Q: What does ML-r²SCAN with hybrid band edges give for amorphous Nb0.6Si0.4O2.3 on 4H-SiC (remark: a learned potential made the glass; this method failed a lab check)?
A: The CBO (Nb0.6Si0.4O2.3 minus 4H-SiC) is 0.26 eV.

Q: What does ML-r²SCAN+rVV10 give for the (100) face of monoclinic Au3Bi2Ge2 (C2/m)?
A: The specific surface energy is 0.61 J/m2.

Q: What does ML-r²SCAN+rVV10 with HSE06 band edges give for monolayer WSe2 on Pt(111) (remark: this method failed a lab check)?
A: The Schottky barrier height for electrons is 1.17 eV.

Q: What does ML-r2SCAN meta-GGA give for cubic MnFeBe2 intermetallic (Fm-3m)?
A: The plasma frequency is 6.12 eV.

Q: What does ML-HSE06 hybrid DFT give for trigonal As4GeTe7 (P-3m1)?
A: The optical permittivity ε_opt is 31.7.

Q: What does ML-r²SCAN+U give for trigonal BaMgFe4O8 (barium magnesium iron oxide) (P-31m)?
A: The effective mass of electrons is 23.1 m_e.

Task: estimate the ML-HSE06 hybrid DFT result for the (0001) face of trigonal B8BiO24Sb7Sr24 (P-3m1) (from the bulk band edges).
Answer: ionisation energy 4.62 eV

Q: What does ML-r²SCAN with hybrid band edges give for the Si0.8Ga0.2O1.38N0.35/GaN interface (remark: a learned potential made the glass; this method failed a lab check)?
A: The CBO (Si0.8Ga0.2O1.38N0.35 minus GaN) is 2.86 eV.

Task: estimate the ML-r²SCAN with HSE06 band edges result for a Sn interstitial in orthorhombic GeO4Sn (Pbcn) (at the chemical potential limit most favorable to the defect) (remark: further charges may be stable).
Answer: midgap formation energy 1.19 eV

Q: What does ML-r2SCAN meta-GGA give for trigonal C36Ge35Mo (P3m1)?
A: The modulus of rigidity is 156 GPa.

Q: What does ML-r2SCAN meta-GGA give for orthorhombic InTm3O6 (indium thulium oxide) (Pca2_1) (temperature: 300)?
A: The directionally averaged lattice thermal conductivity κl at 300 K for a monoisotopic composition (Peierls–Boltzmann equation, r2SCAN) is 4.6 W/(m·K).

Task: estimate the ML-r2SCAN meta-GGA result for trigonal K3LiBe2F8 (potassium lithium beryllium fluoride) (P-3m1).
Answer: effective mass of electrons 0.60 m_e

Task: estimate the ML-r2SCAN meta-GGA result for an Al3Sr gate electrode on SiO2 (remark: a learned potential made the glass).
Answer: unrelaxed work of separation 1.61 J/m2

Q: What does ML-r²SCAN with HSE06 band edges give for a Mn vacancy in orthorhombic CaMnOSe (Pca2_1) (remark: further charges may be stable)?
A: The acceptor ionization energy (0/−) is 1.03 eV.

Q: What does ML-r²SCAN+rVV10 give for orthorhombic InNb5SnSe (indium niobium tin selenide) (Pmm2)?
A: The compression modulus is 159 GPa.

Task: estimate the ML-DFT (PBEsol) result for CaRh6Sn4 (P-6m2).
Answer: bulk resistivity at room temperature 33.4 μΩ-cm